## film of SnO2 (110) on MoSe2 (0001)
ML-r2SCAN+rVV10 with HSE06 band edges results
valence band step from MoSe2 to SnO2: -3.06 eV

## amorphous Ge0.493N0.507:H (31 at.% H, mass density 2.285 g cm⁻³)
ML-r2SCAN+rVV10 results
remark: a learned potential made the glass
elastic modulus: 105 GPa

## CaNb2O6 (100) covered by Ag2BaGeS4 (110), coincidence cell 2
ML-r2SCAN+rVV10 results
remark: this method failed a lab check
work of separation per unit area: 1.03 J/m2

## Cu6BeAl (Fm-3m), (110) surface
ML-r²SCAN results
workfunction: 4.52 eV

## KTa0.5Nb0.5O3/Ba0.5Sr0.5Sn0.75Ge0.25O3 on KNbO3(001)
an ML model of a dielectric-dependent hybrid + spin-orbit coupling results
remark: this method failed a lab check
valence band step from Ba0.5Sr0.5Sn0.75Ge0.25O3 to KTa0.5Nb0.5O3: 0.21 eV

## GaSb/Al0.8125Ga0.1875As0.4375Sb0.5625 on GaSb(001)
ML-HSE06 + spin-orbit coupling results
remark: this method failed a lab check
valence band step from Al0.8125Ga0.1875As0.4375Sb0.5625 to GaSb: 0.49 eV

## AlSb/Al0.375Ga0.625As0.4375Sb0.5625 heterostructure, pseudomorphic on AlP0.3125Sb0.6875(001)
ML-HSE06 + spin-orbit coupling results
remark: this method failed a lab check
valence band step from Al0.375Ga0.625As0.4375Sb0.5625 to AlSb: 0.08 eV

## film of Al3Ca on SiO2
ML-r²SCAN results
remark: a learned potential made the glass
unrelaxed work of separation: 1.60 J/m2